A machine-learned model estimated all of the following values to approximate the stated functional; they are not calculations or measurements. Some random noise has been added.

Method: estimated r2SCAN; property: dopant segregation energy; structure: a single Te atom replacing Si at the interface between ScPd2Ga (relaxed from COD 1523491) and Si(001) (remark: an idealized interface); value: -2.1 eV.
System: a single As atom replacing S paired with a single C atom replacing S at nearest-neighbour distance in bulk 2H-WS2; functional: estimated HSE06; neutral binding energy (referenced to the two isolated neutral defects, positive if pairing is favoured): 1.3 eV.
For one P atom in place of a host O atom and substitutional Mn on the Sn site on neighbouring sites in SnO2 (P42/mnm), we find the estimated HSE06 binding energy (separated minus paired, all defects neutral) to be about 2.0 eV.
According to estimated HSE06, the neutral-pair binding energy (positive when the pair is more stable than its separate neutral parts) for the first-neighbour pair formed by an extra Pt atom between lattice sites and a single Sb atom replacing Ge in SiGe, ordered as zinc blende (the real alloy is random) equals about 0.3 eV.
Within estimated HSE06, the attachment energy (one extra neutral interstitial joining a neutral cluster, positive if bound) for a single Mo interstitial attached to the vacancy-dopant cluster Mg4V in Si (Fd-3m) comes to 2.5 eV.
The estimated HSE06 pairwise binding energy for a pair of adjacent defects in germanium comprising the Cl interstitial and Zn occupying one Ge site (remark: all defects neutral) is 1.3 eV.
The estimated r2SCAN+rVV10 result for the relaxed work of separation (cost per unit area of detaching the film, with the impurity on the more favourable face) of the interface between Rh(111) and corundum-type In2O3(0001) containing 5.1 atoms/nm² of Cl (remark: this method failed a lab check: a work of adhesion's change between two substrates) is 0.4 J/m2.
Estimated HSE06 predicts the defect-defect binding energy for the nearest-neighbour configuration of substitutional As on the O site and P at a site normally held by O in rutile SnO2 (remark: all defects neutral) to be 1.3 eV.
What does estimated HSE06 give for the neutral-pair binding energy of a single Se atom replacing O directly beside Te occupying one O site in La2O3? about -1.20 eV.
The estimated HSE06 pair binding energy for one P atom in place of a host Mo atom directly beside a single H adatom in monolayer MoSe2 (remark: all defects neutral) is about 1.83 eV.
If you need the segregation energy (negative when the best interface site is more stable than a site inside the semiconductor) for an extra Ag atom between lattice sites at the RhSi/SiGe(110) interface (remark: an idealized interface), estimated r2SCAN gives -2.23 eV.
[estimated HSE06] The pair binding energy (energy of the isolated neutral defects minus that of the neutral pair) for Pd occupying one Ti site next to the P-on-O substitution in tetragonal SrTiO3 is 1.7 eV.
What does estimated r2SCAN give for the bulk-to-interface segregation energy of an interface between amorphous Zr0.9Al0.1O1.95 and Si(001) containing substitutional B on the Si site (remark: an idealized interface; a learned potential made the glass)? -0.24 eV.
For one Te atom in place of a host Ge atom at the Ge(110) face beneath a layer of ZrSi2 (remark: an idealized interface), the interfacial dopant segregation energy expected from estimated r2SCAN is about -2.46 eV.
For As occupying one Si site at the buried interface of Sr-covered Si(001) (remark: an idealized interface), the estimated r2SCAN best-site segregation energy (interface minus semiconductor interior) is -1.3 eV.
The estimated HSE06 prediction for the pair dissociation energy (energy needed to split the neutral pair into isolated neutral defects) of the nearest-neighbour configuration of Ag substituting for Si and the Na-on-Ge substitution in SiGe, ordered as zinc blende (the real alloy is random) is about 1.89 eV.
Using estimated r2SCAN, we find that the best-site segregation energy (interface minus semiconductor interior) for Te substituting for Ge where Y3Si5 meets Ge(110) (remark: an idealized interface) is -3.26 eV.
For reference, the estimated HSE06 neutral complex binding energy for the Cu interstitial adjacent to As substituting for Ge in Ge is 0.1 eV.
